ML estimates for known or invented materials.

[ML-r²SCAN] Ca2In3Sn2 (Cmmm, orthorhombic): reflectance at 633 nm = 74 %
[ML-r²SCAN] Er5Cu2Ga5 (C2/m, monoclinic): perceptual lightness L* = 76